1. Be₃GePN₅ in Pna2₁: ML-r2SCAN predicted band gap 5.07 eV
2. Ra₃Ag₂Hg₁₂F₃₈ in Im3̄m: ML-r2SCAN free-carrier plasma frequency 1.22 eV
3. amorphous SiO2/HfO2 with an oxide layer of 50% Sc and 50% Th: ML-r2SCAN (remark: a learned potential made the glass; this method failed a lab check; the HfO2 is largely crystalline) Vth change -0.261 V
4. amorphous ZrO₂/crystalline Hf₃TaN₄ interface: ML-r2SCAN (remark: a learned potential made the glass) work of separation with slabs frozen at the interface geometry 1.61 J/m²
5. P-31m InSiTe3(0001) on Cmc21 Ag2GeS3(010): ML-r²SCAN+rVV10 with HSE06 band edges valence band lineup (InSiTe₃ measured from Ag₂GeS₃) 0.31 eV
6. SiNi₂Ag in Pn3̄: ML-PBEsol predicted band gap 0.00 eV
7. TiCu₂Al/InGaAs₂(110) stack: ML-r²SCAN with HSE06 band edges (remark: this method failed a lab check) electron barrier height -0.26 eV
8. a-SiO₂–MgO–La₂O₃ (88.2 mol% SiO₂, 9.2 mol% MgO, 2.6 mol% La₂O₃): ML-r²SCAN+rVV10 (remark: a learned potential made the glass) energy of formation -3.00 eV per atom
9. TiV₂Zn₆Cr₄O₃ in Cm, interchange of one Cr atom and one V atom, charge: 0: ML-r2SCAN site-exchange energy for two neighboring atoms 0.10 eV
10. Mg₂HgBeS₄ in I4̄2m, temperature: 300: ML-r2SCAN lattice contribution to the thermal conductivity at 300 K (directional average, single isotope per element, r2SCAN + BTE) 4.7 W m-1 K-1
11. tetragonal GeO₂(101)/hexagonal AlN(112̄0) stack: ML-r²SCAN+rVV10 (remark: this method failed a lab check) work of separation W_sep 2.75 J/m²
12. monolayer MoSi2N4 on Mo(111): ML-r²SCAN+rVV10 unrelaxed interfacial cleavage energy 0.54 J/m²
13. monolayer BiOBr on Tl(10-10): ML-r²SCAN+rVV10 unrelaxed interfacial cleavage energy 0.31 J/m²
14. ordered Nb₀.₅Ta₀.₅N(101̄4) in R3̄m: ML-BEEF-vdW, on RPBE's structures adsorption energy ΔE_O calculated with the BEEF-vdW functional -1.30 eV
15. a-GeO₂–WO₃ (74 mol% GeO₂, 26 mol% WO₃): ML-r2SCAN (remark: a learned potential made the glass) static dielectric constant 6.64
16. Ag₂BeSnSe₄ in I4̄, C_Sn: ML-HSE06 (remark: further charges may be stable) transition level ε(0/-) measured from the VBM 1.04 eV
17. K₄CdSb₂ in R3̄m: ML-r²SCAN+rVV10 effective mass of a hole (m*h) 3.15 m0
18. Cu₂ZnGeTe₃S in Cm, Al_Zn: ML-r²SCAN+rVV10 with HSE06 band edges (remark: further charges may be stable) transition level ε(+/0) measured from the VBM 0.48 eV
19. Sr₂La₂Ta₃Si₂ in P6mm: ML-r2SCAN free-carrier plasma frequency 2.09 eV
20. Ti₂AlC/AlGaSb₂(110) stack: ML-r2SCAN interface energy E_int 0.62 J/m²
21. Mo5N4 in Cm, (210) surface: ML-r2SCAN workfunction 4.15 eV
22. Li3Ni2O6 in C2/m: ML-r²SCAN+U bulk modulus B0 108 GPa
23. Ni2SnGa in Fm-3m, (211) surface: ML-BEEF-vdW, on RPBE's structures BEEF-vdW adsorption energy of CO -1.09 eV
24. KNaHgSe₂(010) in P2/c: an ML model of the study of adsorption in HSE06 (starting from r²SCAN+rVV10's structures) HSE06 adsorption energy of CO -0.09 eV
25. Ir₆Pt₂Ti₈Br₃ in P1̄: ML-r2SCAN predicted band gap 0.00 eV
26. Li2Ti2AlSi2O10 in P1: ML-r2SCAN predicted band gap 0.33 eV
27. HfBr2 in P63/mmc: ML-r²SCAN+D4 bulk modulus B0 33.2 GPa
28. Sr₃Bi₄O₉ in R3: ML-r2SCAN (remark: without LO-TO splitting) maximum zone-center phonon frequency (no LO-TO splitting) 622 cm^-1
29. In₀.₉₃₇₅Al₀.₀₆₂₅As₀.₁₈₇₅P₀.₈₁₂₅/AlAs₁₋ₓSbₓ (x = 0.375) interface on a (001) GaP substrate: ML-HSE06+SOC (remark: this method failed a lab check) conduction band lineup (AlAs₀.₆₂₅Sb₀.₃₇₅ measured from In₀.₉₃₇₅Al₀.₀₆₂₅As₀.₁₈₇₅P₀.₈₁₂₅) -0.06 eV
30. Si4SnGeSe3S9 in P63mc: ML-HSE06 predicted band gap 1.59 eV
31. Li₂PaAl₂InSi₂O₁₂ in P1̄: ML-r2SCAN electron effective mass m* 40 m0
32. C14 Ti₂Ni₃Si: ML-r2SCAN elastic shear modulus 111 GPa